Approximate values: calculated results with some random noise added.

Question: For Pd interstitial migration in lithium tantalate (R3c, no. 161, rhombohedral, q = 0) (remark: In r2SCAN a form with the displaced host atom further from the guest, or the host further rearranged, lies up to 0.4 eV below the lowest compact form), what is the migration energy barrier Em parallel to the (0 0 1) plane in approximate r2SCAN? Answer: about 0.6 eV.
[approximate r2SCAN] The migration energy (Em) for three-dimensional transport for Pt interstitial migration in lithium tantalate (R3c, no. 161, rhombohedral, q = +2) is 1.19 eV.
Evaluating the migration energy (Em) for three-dimensional transport for Hf interstitial migration in YAG (Ia3̄d, no. 230, garnet, q = +4) (remark: r2SCAN's barrier changed by -0.31 eV from the smaller supercell to the larger, so it may not be converged in the cell's size; In r2SCAN a form with the displaced host atom further from the guest, or the host further rearranged, lies up to 0.2 eV below the lowest compact form) with approximate r2SCAN gives about 2.65 eV.
For B migration by the interstitial mechanism in Ru (P63/mmc, hcp), the energy barrier for migration along [0 0 1] at the approximate r2SCAN level of theory is 1.5 eV.
For Mn migration by the interstitial mechanism in SiC (F-43m, 3C, charge +2, unpaired electrons: 5), we find the approximate r2SCAN migration energy (Em) for three-dimensional transport to be 2.2 eV.
For P migration by the interstitial mechanism in ZrSiO4 (I41/amd, zircon-type, charge -1), the energy barrier for migration along [0 0 1] at the approximate HSE06 level of theory is 1.22 eV.
The approximate HSE06 functional places the migration energy (Em) for three-dimensional transport for Si interstitial migration in lithium tantalate (R3c, no. 161, rhombohedral, q = +2) at 2.72 eV.
Next is Ta interstitial migration in boron nitride (P6₃/mmc, no. 194, hexagonal, q = +2, unpaired electrons: 3), where approximate r2SCAN puts the migration energy barrier Em parallel to the (0 0 1) plane at 1.42 eV.
For P migration by the interstitial mechanism in GaSb (F-43m, zinc-blende, charge -1) (remark: The final single points moved r2SCAN's barrier by +0.25 eV, so it depends on the k-points, or on which electronic state a run finds), the migration energy (Em) for three-dimensional transport expected from approximate r2SCAN is about 0.3 eV.
Here the energy barrier for migration along [0 1 0] for vacancy-assisted diffusion of substitutional Sr on Zr sites in zirconia (P2₁/c, no. 14, monoclinic, q = -6) (remark: The guest and the vacancy have formal charges of one sign, so they may repel, and be kept together only by the definition) is given by approximate HSE06 as 3.34 eV.
The approximate r2SCAN number for the migration energy (Em) for three-dimensional transport of Sb interstitial migration in zinc telluride (F4̄3m, no. 216, zinc-blende, q = +1) is 0.81 eV.
As for B interstitial migration in tin dioxide (P4₂/mnm, no. 136, rutile, q = +3), the energy barrier for migration along [0 0 1] with approximate r2SCAN comes out at 0.77 eV.
Estimated migration energy (Em) for three-dimensional transport for vacancy-assisted diffusion of substitutional Fe on Ga sites in gallium antimonide (F4̄3m, no. 216, zinc-blende, q = -3, unpaired electrons: 5) (approximate r2SCAN): about 0.99 eV.
Density functional theory with approximate HSE06 puts the energy barrier for migration along [0 0 1] for Ru interstitial migration in hafnium silicate (I4₁/amd, no. 141, zircon-type, q = +1, unpaired electrons: 1) (remark: If the spin changes on the way, to 3 unpaired electrons, the barrier in r2SCAN could be as low as 1.05 eV; If the spin changes on the way, to 3 unpaired electrons, the barrier in HSE06 could be as low as 1.08 eV) at about 1.92 eV.
The approximate r2SCAN number for the migration energy (Em) for three-dimensional transport of vacancy-assisted diffusion of substitutional Al on Ir sites in iridium (Fm3̄m, no. 225, fcc) is about 2.4 eV.
System: F migration by the vacancy mechanism in Al2O3 (R-3c, corundum, on O's site, paired with a vacancy of O, charge +3) (remark: The guest and the vacancy have formal charges of one sign, so they may repel, and be kept together only by the definition); functional: approximate HSE06; migration energy (Em) for three-dimensional transport: about 1.77 eV.
At the approximate HSE06 level, the migration energy (Em) for three-dimensional transport for F interstitial migration in magnesium oxide (Fm3̄m, no. 225, rock-salt, q = +1) (remark: At the highest saddle the closed shell isn't the lowest electronic state) is about 3.86 eV.
The migration energy (Em) for three-dimensional transport for O migration by the vacancy mechanism in C (Fd-3m, diamond-cubic, on C's site, paired with a vacancy of C, charge -1, unpaired electrons: 3) (remark: The lowest form's or the saddle's largest moves, in the smaller cell and then in HSE06, add up to over 0.8 Å, so HSE06's value is less sure; If the spin changes on the way, to 1 unpaired electrons, the barrier in r2SCAN could be as low as 4.81 eV; If the spin changes on the way, to 1 unpaired electrons, the barrier in HSE06 could be as low as 5.16 eV), according to approximate HSE06, is about 5.54 eV.
